Estimated by a model fitted to DFT

sinoite (Si2N2O), Zn_Si–Lu_Si complex
functional: ML-predicted HSE06 hybrid DFT
remark: shallow levels aren't counted
transition level above valence band (+1/0): 0.52 eV

anatase TiO2 (space group I41/amd), vacancy of Ti next to a vacancy of Ti
functional: estimated HSE06 hybrid DFT
remark: shallow levels aren't counted
transition level above valence band (0/-4): 1.92 eV